# Properties predicted by machine learning for real and hypothetical materials

Task: estimate the ML-r2SCAN+rVV10 result for Ti3PdZn2 (#123).
Answer: magnetization M 0.001 μB per atom

Q: What does ML-r2SCAN+rVV10 give for Na2ZrSeSO (#63)?
A: The ΔE(VB1–VB2) is 0.132 eV.

Q: What does ML-r2SCAN give for Zr3Sc8Cu3As9 (#182)?
A: The √⟨v_F²⟩ is 2.76 ×10⁵ m/s.

Q: What does ML-r2SCAN+U give for MgFeIrTe6 (#163)?
A: The ZPVE is 23.4 meV per atom.

Q: What does ML-HSE06 give for ErH2(BH4) (#59) (remark: 4f levels left out)?
A: The predicted minimum direct band gap is 2.73 eV.

Task: estimate the ML-r2SCAN result for Sc2Zn4InGe3 (#139).
Answer: average elastic wave velocity vm 2.53 km s⁻¹

Task: estimate the ML-r2SCAN result for Sc2MoN4 (#148).
Answer: density 4.16 g cm⁻³

Q: What does ML-HSE06 give for Li2Ge2S5 (C2/c)?
A: The predicted SOC-corrected minimum direct gap is 3.41 eV.